Q: What does ML-PBEsol give for orthorhombic TaThC2 (Pnma, No. 62)?
A: The shear modulus is 121 GPa.

Task: estimate the ML-r²SCAN result for Mg3Pd12Cu (P4/mmm).
Answer: predicted band gap 0.00 eV

Task: estimate the ML-r²SCAN result for crystalline Ag3Pt deposited on a-HfSiO4 (remark: a learned potential made the glass; this method failed a lab check).
Answer: effective work function 4.80 eV

Q: What does ML-r²SCAN give for the (001) facet of tetragonal Sn13In8ZnBa2 (P-4m2, No. 115)?
A: The work function is 4.06 eV.